| Formula | Symmetry | Case | Theory | Remark | Result |
|---|---|---|---|---|---|
| LaSnF | P4/nmm, No. 129 | - | ML-HSE06 | - | predicted bandgap energy 0.0 eV |
| Ca28Mg7Nb4Pt4 | Immm, No. 71 | - | ML-r2SCAN | - | plasma frequency ω_p 1.7 eV |
| Hf17.2Ta7.3Y5.3Si3.3O67 glass | - | - | ML-r2SCAN | a learned potential made the glass | zero-frequency dielectric constant 17 |
| BaY/amorphous Al2O3 interface | - | - | ML-r2SCAN | a learned potential made the glass; this method failed a lab check | effective work function of the metal on the dielectric 3.3 eV |
| Sr2SnSb3Te2 | Cc | - | ML-r2SCAN+D4, from the Fermi surface | - | average Drude plasma frequency 2.4 eV |
| Tb6CoTe2 | P-62m, No. 189 | (10-10) facet | ML-r2SCAN | - | E_vac − E_F 3.0 eV |
| cubic Bi12GeO20(110) on top of cubic ScNiSb(110) | - | - | ML-r2SCAN+rVV10 with HSE06 band edges | - | VBM of the film relative to the substrate -2.5 eV |
| junction between β-(In0.125Ga0.875)2O3 and β-(Al0.375Ga0.625)2O3 on β-Al0.75In0.25GaO3(001) | - | - | an ML model of a dielectric-dependent hybrid + spin-orbit coupling | this method failed a lab check | VBM of the first layer relative to the second layer 0.0 eV |
| ML MoSe2/Rh(110) interface | - | - | ML-r2SCAN+rVV10 with HSE06 band edges | this method failed a lab check | electron injection barrier 0.9 eV |
| CuInMo2O8 | C2/c, No. 15 | vacant indium site, under the most favorable growth conditions for the defect | ML-r2SCAN with HSE06 band edges | further charges may be stable | ΔH_f (E_F = E_VBM + E_g/2) 0.9 eV |
| Sc2Se3 | Fddd, No. 70 | hafnium-on-scandium substitution | ML-HSE06 | further charges may be stable | E(0/1+) - E_VBM 1.4 eV |
| Sr5Ir3O12 | P-62m, No. 189 | neutral vacant iridium site, in the iridium-rich limit | ML-r2SCAN | - | ΔE_f 4.2 eV |
| beta-Mn-type Mo3Co2N | - | (211) facet | ML-r2SCAN | - | γ_surf 2.7 J/m^2 |
| CuGaTeSe | Cc, No. 9 | zinc-on-gallium substitution | ML-HSE06 | further charges may be stable | E(1−/0) - E_VBM 0.0 eV |
| SI2 | Pnma | - | ML-HSE06 | - | predicted bandgap energy 2.0 eV |
| AlH3 | P21/c, No. 14 | - | ML-r2SCAN+rVV10 | - | effective mass of electrons 0.5 m0 |
| BaClF5 | I4/mcm, No. 140 | (102) facet | ML-r2SCAN | - | γ_surf 0.2 J/m^2 |
| ordered Mg0.4Zn0.6Se | I-4m2, No. 119 | - | ML-r2SCAN+rVV10 | - | average lattice thermal conductivity κ_L at 300 K without isotope scattering (Boltzmann transport equation, r2SCAN) 12 W/mK |
| CoReN2 | P4/mmm, No. 123 | (100) facet | ML-r2SCAN | - | E_vac − E_F 4.7 eV |
| Li6Mg3SnGe2S12 | P-1, No. 2 | - | ML-r2SCAN+rVV10 | - | ΔE_f -1.2 eV atom⁻¹ |
| V2Cr2C3 | C2/m, No. 12 | (001) facet | ML-r2SCAN | - | γ_surf 2.2 J/m^2 |
| Mg2CaGdO6 | C2/m | - | ML-r2SCAN | - | predicted bandgap energy 0.0 eV |
| NaScPo2 | R-3m | (10-11) surface | an ML model of the study of adsorption in HSE06+D4 (starting from r2SCAN+rVV10's structures) | - | HSE06+D4 adsorption energy of oxygen 0.3 eV |
| Lu2CuO4 | I4/mmm, No. 139 | - | ML-HSE06 | - | predicted bandgap energy 2.3 eV |